# Values estimated by a neural network for materials that may not exist

- CdSe(10-10) (P63mc) covered by ThOS(001) (P4/nmm): ML-r²SCAN+rVV10 with HSE06 band edges valence band offset ΔEv (positive if lower in CdSe) -0.7 eV
- Ba(110) on a C54-type TiSi2(001) substrate: ML-r²SCAN+rVV10 (remark: this method failed a lab check) W_sep 1.6 J/m^2
- BaO(100) (Fm-3m) covered by Ba2In2O5(100) (Ima2): ML-r²SCAN+rVV10 with HSE06 band edges valence band offset ΔEv (positive if lower in BaO) 0.7 eV
- Hf3Ru4Mn (Im-3m, cubic): ML-DFT-r2SCAN shear modulus 106 GPa
- NbRh3(100) (Pm-3m)/Si3Ge(110) (P-4m2) [diamond structure (100)]: ML-r²SCAN+rVV10 (remark: this method failed a lab check) W_sep 4.8 J/m^2
- ZnMgGeO4 (Imma, orthorhombic): ML-DFT-r2SCAN shear modulus 90 GPa
- Cu(111) on a C49-type TiSi2(010) substrate: ML-r²SCAN+rVV10 (remark: this method failed a lab check) W_sep 3.0 J/m^2
- Ag5Be5Y5Te10Se3S2 (Cc, monoclinic): ML-r²SCAN and r²SCAN+rVV10 static dielectric constant κ 15
- LaRbS2 (R-3m, rhombohedral): ML-DFT-HSE06 estimated band gap 3.5 eV
- Ca3Ru on amorphous Al2O3 with 7 O/nm² between them: ML-DFT-r2SCAN (remark: a learned potential made the glass) rigid work of separation 2.4 J/m^2
- YMnSiO5 (P-1): ML-r²SCAN+U and HSE06 high-frequency dielectric constant 3.8
- SrBr2 (Pnma, orthorhombic): ML-r²SCAN+rVV10 hole effective mass mp* 2.0 m₀
- NbO2Cl(100) surface (P21/c, monoclinic): ML-r²SCAN+rVV10 E_surf 0.2 J/m^2
- PdPb2 on ZnSe(001): ML-r²SCAN with HSE06 band edges (remark: this method failed a lab check) electron injection barrier 1.2 eV
- amorphous Ga–Si–As–Te (6 at.% Ga, 4 at.% Si, 58 at.% As and 32 at.% Te): ML-DFT-HSE06 (remark: a learned potential made the glass) estimated band gap Eg excluding band-tail states 1.5 eV
- OsSeS (2L): ML-r²SCAN+rVV10 (remark: this method failed a lab check) work of separation W_sep 0.44 J/m^2